Compound, Symmetry, System, Method, Remark, Result
interface between scandium diboride and 3C-SiC(110), -, -, ML-r²SCAN with HSE06 band edges, this method failed a lab check, electron barrier 0.65 eV
double-layer RbIO3, -, -, ML-r²SCAN+rVV10, this method failed a lab check, work of separation 0.461 J/m²
glassy Nb0.95Si0.05O2.48, -, -, ML-r²SCAN+rVV10, a learned potential made the glass, density 4.02 g/cm³
intermetallic YIn2Ga2, Cmcm, -, ML-DFT (r2SCAN), -, predicted band gap 0.00 eV
nickel disilicide (111)/ML platinum diselenide junction, -, -, ML-r²SCAN+rVV10 with HSE06 band edges, this method failed a lab check, electron barrier 0.81 eV
intermetallic Hf5Rh2In4, Pbam, "neutral vacancy on the Hf sublattice (V_Hf), Hf-rich", ML-DFT (r2SCAN), -, defect formation energy 1.74 eV
Sn4Ge8Te9S3, Pm, temperature: 300, ML-r²SCAN+rVV10, -, mean lattice thermal conductivity with one isotope of each element at 300 K by the Boltzmann equation in r2SCAN 1.27 W/(m K)
Sc6C2NSe3, C2/m, -, ML-DFT (r2SCAN), -, energy of formation -1.58 eV per atom
cubic zinc gallate (100)/hexagonal YCuO2(11-20) stack, -, -, ML-r²SCAN+rVV10, this method failed a lab check, work of separation 2.07 J/m²
intermetallic TaNb14Mo, P4/mmm, -, ML-DFT (r2SCAN), -, plasma frequency 7.51 eV
Ba2AlO3F, P-1, -, ML-r²SCAN+U, -, predicted band gap 4.58 eV
V3Te2Se4, P-6m2, -, ML-hybrid DFT (HSE06), -, predicted band gap 0.00 eV
cubic lithium bromide (110)/hexagonal zinc oxide (10-10) interface, -, -, ML-r²SCAN+rVV10 with HSE06 band edges, -, valence offset (film less substrate) -0.18 eV
"Pnma NiSi(001) on R-3m SrCN2(01-12), fit 2", -, -, ML-r²SCAN+rVV10 with HSE06 band edges, this method failed a lab check, electron barrier 1.44 eV
TiNiZrAl, F-43m, -, ML-DFT (r2SCAN), -, shear modulus 56 GPa
(001)-oriented intermetallic KNaHgSn surface, P21/m, -, ML-r²SCAN+rVV10, -, work function 2.29 eV